Estimates, from a fitted model

Table. ML-estimated formation enthalpy [eV/atom].
In3.2Ni9.8 = -0.12
Ce2MnO3 (space group Immm) = -3.14
Ta3.91Ge0.09 = -0.06
K2NaCeCl6 = -2.43
Ba5Ti2Sb3P2 = -1.14
TaCo2Si = -0.50
K6Hg2 = -0.07
Sr3Bi2(GeO4)3 = -2.26
Nd5Ir2 = -0.55
NaLa = 0.05
Co2NiIn = -0.04
GdAlS3 = -1.85
Hf5P4 = -1.31
CaHFeSiO4 = -2.49
LiTmSbAsS6 = -0.90
Ca9Au2O12 = -2.66